Estimates for ideal, clean interfaces

{"formula": "rhombohedral Ba2NF(10-14) covered by cubic MgAl2O4(100)", "xc": "estimated r2SCAN+rVV10", "interface separation energy [J/m^2]": 1.84}
{"formula": "antifluorite Na2Te(111) covered by hexagonal AlB2(0001)", "xc": "estimated r2SCAN+rVV10", "remark": "this method failed a lab check: work of separation", "interface separation energy [J/m^2]": 0.43}
{"formula": "hexagonal C(0001) covered by hexagonal Pd2Ge(10-10)", "xc": "estimated r2SCAN+rVV10", "interface separation energy [J/m^2]": 0.54}
{"formula": "hexagonal Hf2S(10-10) covered by cubic YPt3(110)", "xc": "estimated r2SCAN+rVV10", "interface separation energy [J/m^2]": 3.84}